Machine-learning estimates, not calculations

When a cubic V(100)/trigonal Ag$_2$F(01-11) junction is calculated with surrogate r²SCAN+rVV10, the work of separation is 3.12 J m⁻².
We ran surrogate r²SCAN+rVV10 on Fm-3m Pb(100) on I4/mmm Dy2O2Te(102) (remark: this method failed a lab check: work of separation) and found that its work of separation is 0.57 J m⁻².
When an orthorhombic Ti$_2$Se(100)/tetragonal MoO$_2$(001) junction is calculated with surrogate r²SCAN+rVV10, the work of separation is 3.24 J m⁻².
We ran surrogate r²SCAN+rVV10 on Cmcm Pd3Te2(010) on Pm-3m Ni3Ge(100) and found that its work of separation is 3.2 J m⁻².
We ran surrogate r²SCAN+rVV10 on a cubic Ta(110)/cubic TiIr$_3$(111) junction and found that its work of separation is 5.74 J m⁻².
When R-3m Bi(01-15) on F-43m CdS(100) is calculated with surrogate r²SCAN+rVV10 (remark: this method failed a lab check: work of separation), the work of separation is 0.36 J m⁻².
When a rhombohedral SbI$_3$(0001)/trigonal SnS$_2$(0001) junction is calculated with surrogate r²SCAN+rVV10, the work of separation is 0.2 J m⁻².
We ran surrogate r²SCAN+rVV10 on a hexagonal Zr(10-10)/cubic InAs(110) junction (remark: this method failed a lab check: work of separation) and found that its work of separation is 2.69 J m⁻².
When Pt$_3$Sn(111)/MoC(10−10) is calculated with surrogate r²SCAN+rVV10 (remark: this method has passed no lab check, and failed one on pairs that react), the work of separation is 3.19 J m⁻².
We ran surrogate r²SCAN+rVV10 on La(001)/PtSi(111) (remark: this method has passed no lab check, and failed one on pairs that react) and found that its work of separation is 3.1 J m⁻².
We ran surrogate r²SCAN+rVV10 on an orthorhombic Cu$_2$GeTe$_3$(101)/trigonal SrZn$_2$P$_2$(0001) junction (remark: this method failed a lab check: work of separation) and found that its work of separation is 1 J m⁻².
We ran surrogate r²SCAN+rVV10 on Pb(001)/layered boron nitride-type BN(0001) (remark: this method failed its lab check) and found that its work of separation is 0.3 J m⁻².
We ran surrogate r²SCAN+rVV10 on a cubic Ta(110)/rhombohedral Pd$_{20}$Te$_7$(11-20) junction and found that its work of separation is 4.13 J m⁻².
We ran surrogate r²SCAN+rVV10 on Imm2 Cu2GeTe3(121) on C2/c SnNb2O6(100) (remark: this method failed a lab check: work of separation) and found that its work of separation is 0.45 J m⁻².
When Fd-3m LaNi2(111) on Pm-3m TmAu(100) is calculated with surrogate r²SCAN+rVV10, the work of separation is 2.67 J m⁻².
We ran surrogate r²SCAN+rVV10 on P21/m Ir4Si5(001) on P6/mmm LaZn5(0001) and found that its work of separation is 2.75 J m⁻².